ML-r2SCAN predicts that BaNiOSb (P4/nmm) has a V/N of 21.5 Å³/atom.